ML estimates for possibly hypothetical materials

compound	space group	functional	ε2 at 1 eV excluding the intraband (Drude) term
Ca3HfMg2Au6	P-4	ML-DFT-r2SCAN	34.1
Ti2BeIn5Co4Pt	R-3m	ML-DFT-r2SCAN	31.5
GaGe₂Bi	I4̄m2	ML-DFT-r2SCAN	21.1
ZnTe₉Bi₂	P4/mmm	ML-DFT-r2SCAN	59
PtGaGe	P4/nmm	ML-DFT-r2SCAN	32.2
Y₅Co₄Ga	P4/mmm	ML-DFT-r2SCAN	21.1
Cu8V	I4/mmm	ML-DFT-r2SCAN	50.5
Y₂SeZn₁₆	R3m	ML-DFT-r2SCAN	42.3
Hf₇Co₁₆CuGe₃	P3m1	ML-DFT-r2SCAN	45.1
Au₂Pb₂Bi	Pmma	ML-DFT-r2SCAN	57
Ba2ZnPt4Al3	P-4m2	ML-DFT-r2SCAN	30.7
Mn5PdPt4	Pmmm	ML-DFT-r2SCAN	15.7
CaPdZrGe₂	I4mm	ML-DFT-r2SCAN	22.7
MgZr₄Sc₄RuC₅	Amm2	ML-DFT-r2SCAN	26.3
Ba₄LiZn₁₅Pd₄	C2/m	ML-DFT-r2SCAN	40.4
La2MgSb	Fm-3m	ML-DFT-r2SCAN	26.2
La₂Au₅Ga₅	Pmmm	ML-DFT-r2SCAN	34.0
YNiGaAl3	Cmcm	ML-DFT-r2SCAN	33.2
Sr₂Ge₂Si	C2/m	ML-DFT-r2SCAN	18.4
Sr₂AlGa₂Ni₂As₃	P4̄m2	ML-DFT-r2SCAN	17.1
Y₂NiS	Cmcm	ML-DFT-r2SCAN	24.9
LaCd₆Sn₆	Immm	ML-DFT-r2SCAN	60
Ca₂PtAu₃Ge₄	P4̄m2	ML-DFT-r2SCAN	28.9
Ba₂Co₃In	P4/m	ML-DFT-r2SCAN	24.1
TaMgRhCu	Pm	ML-DFT-r2SCAN	32.0
SrNi6Cu6	Immm	ML-DFT-r2SCAN	36.9
Ta₃V₅FeSi₁₀	Cmcm	ML-DFT-r2SCAN	37.2
Sr₄PdAg₃	Pmm2	ML-DFT-r2SCAN	21.0
BaCaMg2Pd	P4/mmm	ML-DFT-r2SCAN	17.3
RuIrGa₂	P4/mmm	ML-DFT-r2SCAN	8.2
FePb₂Se₄	I4̄	ML-r²SCAN+rVV10	6.9
Y₂Ni₃LiP₄	P4̄m2	ML-DFT-r2SCAN	24.6